However they are worded, all statements below give machine-learned estimates of the named method's results, not calculations or measurements. Some random noise has been added.

With the ML-predicted HSE06 hybrid DFT functional, the total vacancy-dopant binding energy for a single S4V defect in diamond cubic Si (Fd-3m) (remark: all defects neutral) works out to 11.1 eV.
Within ML-predicted HSE06 hybrid DFT, the complex binding energy (positive means attraction) for neutral pair from neutral constituents for Hf on Si's site next to interstitial Fe in zinc-blende SiGe (F-43m, an ordered alloy) comes to 0.6 eV.
Our ML-predicted r2SCAN+rVV10 estimate of the work of separation for Cr (110) on LaOBr (001) with sulfur impurities at 1.1e15 cm⁻² between them (remark: this method failed a lab check: a work of adhesion's change between two substrates) is 0.40 J/m².
The entry for a complex of a Hf interstitial and a vanadium interstitial in wurtzite beryllium oxide records the ML-predicted HSE06 hybrid DFT complex binding energy for neutral pair from neutral constituents (energy cost of separating the pair) as -0.1 eV.
For the V_{Sr}–Scᵢ complex in tetragonal SrTiO₃ (I4/mcm, No. 140), the ML-predicted HSE06 hybrid DFT E_bind (energy cost of separating the pair) for neutral defects is 7.3 eV.
Q: What is the ML-predicted r2SCAN+rVV10 relaxed separation work (lower of the values for leaving the impurity on the film or on the substrate) for Mo (110) on LaOCl (001) with 2.4e14 atoms/cm² of oxygen where the two meet (remark: this method failed a lab check: a work of adhesion's change between two substrates)? A: about 0.9 J/m².
Our ML-predicted HSE06 hybrid DFT estimate of the pairing energy (neutral pair from neutral constituents, > 0 is attractive) for a vacancy of La next to Ta on Al's site in rhombohedral LaAlO3 (R-3c) is about 5.4 eV.
